formula & symmetry & theory & remark & result \\
\hline
LiAgHgGeTeS3 & P1 & ML-r²SCAN & - & shear elastic modulus 14.7 GPa \\
(110) Ca$_{4}$CoSn$_{8}$ surface & No. 25 & ML-r²SCAN & - & γ$_{surf}$ 0.65 J m-2 \\
BaFe2GeS6 & P4212 & ML-r²SCAN & - & predicted band gap 1.32 eV \\
Fm-3m Li2O(111) on P-3m1 Ag2BaS2(0001) & - & ML-r2SCAN+rVV10 & this method failed a lab check & ideal work of separation (W$_{sep}$) 0.68 J m-2 \\